At the ML-r2SCAN+U level, Cu2PdO2 (Cc) shows a bulk modulus of 111 GPa.
At the ML-r2SCAN+rVV10 level, Na (110) deposited on Mg2SiO4 (100) (olivine structure) (remark: this method failed a lab check) shows a work of separation of 0.71 J/m².
According to ML-r2SCAN+rVV10, Pb(001) on BeAl2O4(100) (olivine structure) (remark: this method failed a lab check) has a work of separation of 0.81 J/m².
According to ML-r2SCAN, Sm3PtH5 (Pmmm) has a formation energy of -0.81 eV/atom.
According to ML-r2SCAN with HSE06 band edges, HfMo2 on AlN(0001) (remark: this method failed a lab check) has an electron barrier of 3.05 eV.
According to ML-r2SCAN with HSE06 band edges, RuO2 on Si(001), with segregated Ag (remark: this method failed a lab check) has an electron barrier of 0.49 eV.
According to ML-r2SCAN, NaMg30AlO32 (P4/mmm) has a hole mass of 3.7 m_e.
According to ML-HSE06, Ta14AuS2 (I4/mmm) has an estimated band gap of 0.00 eV.
According to ML-r2SCAN, CuGaGe2N4 (I-4) (remark: without LO-TO splitting) has a highest zone-center phonon of 759 cm-1.
At the ML-r2SCAN+U+rVV10 level, NH4Ti(Al2O4)2·2H2O (P6_422) shows a bulk modulus of 103 GPa.
At the ML-r2SCAN with HSE06 band edges level, a VRh3/6H-SiC (0001) Schottky contact (remark: this method failed a lab check) shows an electron barrier of 1.55 eV.
At the ML-r2SCAN level, a (100) slab of Ni2TeO4 (Fd-3m) shows a surface energy of 0.57 J/m2.
At the ML-HSE06 level, ZrPb2Cl6 (Cm) shows an estimated band gap of 1.97 eV.
According to ML-HSE06, amorphous Al0.52Si0.38Sc0.1O1.69 (remark: a learned potential made the glass) has an estimated gap with tail states of 5.60 eV.
At the ML-HSE06 level, Rb2Sr10Tm6Sb2O25 (P-1) (remark: 4f levels left out) shows an estimated band gap of 4.67 eV.
At the ML-r2SCAN level, a (100) slab of CaTcO4 (I4_1/a) shows a surface energy of 0.52 J/m2.